| formula | space group | functional | remark | result |
|---|---|---|---|---|
| Dy$_{3}$CoBS$_{7}$ | P6$_{3}$ | ML-r2SCAN shifted to the HSE06 gap | - | refractive index extrapolated to infinite wavelength 2.61 |
| Cs$_{3}$RbHf$_{2}$O$_{6}$ | Ama2 | ML-r²SCAN | - | mass-specific isochoric heat capacity at 298 K 0.272 J g⁻¹ K⁻¹ |
| Cu2TaPO7 | Cm | ML-r2SCAN and HSE06 | - | index of refraction (n) 1.89 |
| Hf$_{10}$AuTi$_{6}$ | P$\bar{3}$1m | ML-r²SCAN | - | bandgap calculated with spin–orbit coupling (SOC) 0.00 eV |
| Ca$_{3}$Hf$_{4}$Zr$_{3}$Sn$_{2}$O$_{21}$ | Ama2 | ML-r2SCAN + SOC | - | valence-band spin-splitting strength α$_{v}$ 0.0682 eV Å |
| Rb3YTl6Mo4Br16 | C2/m | ML-r2SCAN+rVV10 | - | mean atomic volume 32.7 Å³/atom |
| ScCsSb | P6$_{3}$/mmc | ML-r²SCAN | - | reflectivity at 450 nm 31.5 % |
| Pb(111) deposited on RhSi(001) (FeSi type) | - | ML-r2SCAN+rVV10 | this method failed a lab check | metal–substrate work of adhesion W$_{a}$ (not exceeding 2σ_metal) 0.92 J/m2 |
| MnMg$_{7}$In$_{2}$Sb$_{2}$ | I4/mmm | ML-r²SCAN | - | electronic density of states at the Fermi level N(E$_{F}$) 0.265 per eV per atom |
| MnSnGeO$_{6}$ | P$\bar{3}$m1 | ML-r2SCAN+rVV10 | - | magnetization M 0.001 μB per atom |
| MoFe4In | F-43m | ML-r²SCAN | - | interband contribution to ε$_{2}$ at 0.75 eV 56 |
| Mn$_{3}$Fe$_{2}$Ge$_{3}$ | P6$_{3}$/mcm | ML-r²SCAN | - | highest phonon frequency ω$_{max}$ 307 cm-1 |